{"compound": "LiGe", "space_group": "I41/a", "method": "ML-r2SCAN", "reflectance (dip in reflectance) [%]": 48.7}
{"compound": "Zr2SbCu3", "space_group": "Amm2, #38", "method": "ML-r2SCAN", "reflectance (dip in reflectance) [%]": 44.6}